Neither calculated nor measured, every value below is a machine-learned model's estimate of what the named method would find. Some random noise has been added.

Using ML-r2SCAN, we find that the interfacial dopant segregation energy for an interstitial Cr atom at the YB2/Ge(001) interface (remark: an idealized interface) is about -2.5 eV.
For the pairing energy (isolated neutral defects minus neutral pair, positive if bound) of an interstitial Hf atom and interstitial Cu on neighbouring sites in zinc-blende ZnSe, ML-HSE06 yields 0.7 eV.
For As occupying one La site and one N atom in place of a host O atom on neighbouring sites in rhombohedral LaAlO3, the ML-HSE06 pair dissociation energy (energy needed to split the neutral pair into isolated neutral defects) is 4.3 eV.
If ML-HSE06 is used for one Sn atom in place of a host Ge atom paired with the Cr_i defect at nearest-neighbour distance in SiGe, ordered as zinc blende (the real alloy is random) (remark: all defects neutral), the resulting defect-defect binding energy is 0.0 eV.
Here the binding energy (neutral pair relative to its separate neutral parts, positive if bound) for a pair of adjacent defects in SiGe comprising the Ni_Si substitutional defect and Ta occupying one Si site is given by ML-HSE06 as about 2.0 eV.
For a system consisting of an extra F atom between lattice sites placed at the SrSi (relaxed from COD 1538529)-on-SiGe(110) interface (remark: an idealized interface), the ML-r2SCAN segregation energy per atom (most stable interface position minus a position inside the semiconductor) is about -1.6 eV.
In ML-HSE06, the pair stabilization energy (energy saved by combining two neutral defects into a neutral complex) associated with a complex of the W_Ge substitutional defect and an interstitial Fe atom at nearest-neighbour separation in germanium is about 1.93 eV.
Entry for a single Cu interstitial directly beside Ti at a site normally held by La in hexagonal La2O3 (remark: all defects neutral): ML-HSE06 defect-defect binding energy = about 0.8 eV.
ML-r2SCAN+rVV10 predicts the relaxed adhesion energy (work per area to split the interface, minimized over which surface keeps the impurity) for a film of Pt(111) on tetragonal zirconia-type HfO2(101) with B at a dose of 2.2e14 cm^-2 at the interface (remark: this method failed a lab check: a work of adhesion's change between two substrates) to be 1.9 J/m².
The ML-HSE06 number for the defect-pair binding energy (all species neutral, positive for attraction) of an interstitial Li atom immediately neighbouring the Pt_i defect in SiGe, ordered as zinc blende (the real alloy is random) is 1.2 eV.
The binding energy (separated minus paired, all defects neutral) for one P atom in place of a host Mg atom directly beside a single Sn atom replacing Mg in MgO, according to ML-HSE06, is 2.2 eV.
Note that the ML-HSE06 binding energy for GaSb with a single Sc interstitial sitting right next to F occupying one Sb site (remark: all defects neutral) is 1.88 eV.
Using ML-r2SCAN, we find that the segregation energy for the Nb_i defect at an interface site in the Ru/Ge(110) stack (remark: an idealized interface) is -2.9 eV.
System: Sc at a site normally held by Ge immediately neighbouring the Mn_i defect in SiGe, ordered as zinc blende (the real alloy is random) (remark: all defects neutral); functional: ML-HSE06; binding energy: 1.5 eV.
With the ML-HSE06 functional, the binding energy (neutral pair relative to its separate neutral parts, positive if bound) for a pair of adjacent defects in Ge comprising In at a site normally held by Ge and an extra Zn atom between lattice sites works out to 1.65 eV.
For reference, the ML-r2SCAN bulk-to-interface transfer energy (dopant energy at the best interface site minus that in the semiconductor) for H at an interstitial site at the boundary between Si(110) and a film of ErBi (remark: an idealized interface) is -1.89 eV.
In this work, the interfacial work of separation for Pd(001) on polar orthorhombic hafnia-type HfO2(210) with F at 9.6 atoms per nm² trapped beneath the film (remark: this method failed a lab check: a work of adhesion's change between two substrates) at the ML-r2SCAN+rVV10 level is 1.62 J/m².
